Properties predicted by machine learning for real and hypothetical materials (not first-principles results).

We ran ML-r2SCAN+rVV10 on Be3InAsP2 in P2/c and found that its energy offset between the first and second valence bands is 0.00 eV.
When Ba(OH)Cl in P-4n2 is calculated with ML-DFT-r2SCAN, the Young's modulus E is 38 GPa.
We ran ML-r2SCAN+rVV10 on Na2Ca2Al7P9 in P3m1 and found that its cell volume per atom is 21 Å³ per atom.
We ran ML-r2SCAN+rVV10 on the (100) surface of K2PbCl6 in C2/m and found that its azimuthally averaged tensile surface stress is 0.0 N/m.
We ran ML-DFT-r2SCAN on Ti2ReOsC3 in P3m1 (remark: probably metallic, and in good metals electrons carry most of the heat) and found that its minimum lattice thermal conductivity is 1.8 W/mK.
When BaAc3CuSb3S2 in P2_1/m is calculated with ML-r2SCAN+rVV10, the negative of the ratio of the real to the imaginary part of the permittivity at 633 nm is 0.0.
We ran ML-DFT-r2SCAN on Sc2Au8Fe in P-43n and found that its imaginary dielectric function ε_2 (interband only) at 3 eV is 13.
When K2Cr2PdO6 in Amm2 is calculated with ML-r2SCAN+U, the energy offset of the second conduction band from the first is 0.6 eV.